compound, space group, system, theory, remark, result
a-Al0.67Sr0.33O1.335, -, -, ML-r2SCAN+rVV10, a learned potential made the glass, energy of formation -3.26 eV/atom
monoclinic ordered CuAlTe1.5Se0.5, #5, N-for-Te substitution, ML-HSE06, further charges may be stable, (0/1-) charge transition level above the VBM 0.03 eV
monolayer MoSi2N4 on RuO2(110), -, -, ML-r2SCAN+rVV10 with HSE06 band edges, this method failed a lab check, n-type SBH 1.49 eV
tetragonal Al2ZnS4, #111, "neutral missing S atom, S-rich conditions", ML-r2SCAN, -, E_f 3.72 eV